ScPdBi in F-43m, (210) surface, from the bulk band edges
functional: ML-HSE06
ionization energy: 3.68 eV

interface between PdSn and Si(001), with interfacial Pd
functional: ML-r2SCAN
interface energy: 0.57 J/m²